Estimated by a model fitted to DFT

1. monoclinic HfO2, extra, interstitial hydrogen atom paired with interstitial hafnium: ML-estimated HSE06 association energy for H_i(+1) + Hf_i(+2) → H_i–Hf_i(+3) 0.97 eV
2. 3C-SiC (F-43m), Cl on Si's site next to interstitial Cu: ML-estimated HSE06 charge-conserving binding energy for Cl_Si(+1) + Cu_i(+1) → Cl_Si–Cu_i(+2) 0.73 eV
3. diamond cubic Si (Fd-3m), nearest-neighbor pair of a Zn_Si substitution and Au substituting for Si: ML-estimated HSE06 fixed-charge binding energy (q = +1) 1.63 eV
4. α-Al2O3 (R-3c), C on O's site next to a vacancy of Al: ML-predicted HSE06 binding energy for E_F pinned at the valence band's top 4.21 eV